Zr2CuSb (P21/m) was studied in ML-DFT-PBEsol, where its electrical resistivity at 300 K equals 38.8 micro-ohm cm.
monoclinic Ca2FeBi2AsAu2 (Cm, monoclinic) was studied in ML-r2SCAN+rVV10, where its G equals 20.6 GPa.
monoclinic CaGe2F6 (C2/c, monoclinic) was studied in ML-DFT-r2SCAN, where its ε∞ equals 2.46.
Within ML-r2SCAN+rVV10, Im-3m Fe(100) on Ccce AuSn4(010) (remark: this method failed a lab check) is found to have an ideal work of separation of 2.34 J m⁻².
a tetragonal SrGa4 (112) contact on rock-salt MgO (100) was studied in ML-r2SCAN+rVV10 with HSE06 band edges (remark: this method failed a lab check), where its electron injection barrier equals 3.03 eV.
Within ML-r2SCAN+rVV10, a-Hf0.64Nb0.25Al0.11O2.07 (remark: a learned potential made the glass) is found to have a mass density of 7.59 g/cm3.
a tetragonal RuHf5N3(1 1 1) slab (P4/mmm, tetragonal) was studied in ML-DFT-r2SCAN, where its vacuum work function equals 3.43 eV.
a rhombohedral CeBaP2(10-11) slab (R-3m, rhombohedral) was studied in ML-DFT-r2SCAN, where its surface energy γ equals 0.80 J m⁻².